TiN (100)/InF₃ (0001) interface; ML-r2SCAN+rVV10 with HSE06 band edges (remark: this method failed a lab check); electron barrier 0.26 eV
Pt₂Si (101)/LaSeF (10-10) interface; ML-r2SCAN+rVV10 with HSE06 band edges (remark: this method failed a lab check); electron barrier 1.08 eV
P42/mnm TaO2(101) on I-42d ZnCN2(110), fit 2; ML-r2SCAN+rVV10 with HSE06 band edges (remark: this method failed a lab check); electron barrier 1.91 eV
Hf₃Si₂ (100)/AlGaAs₂ (112) [zincblende (110)] interface; ML-r2SCAN+rVV10 with HSE06 band edges (remark: this method failed a lab check); electron barrier 0.87 eV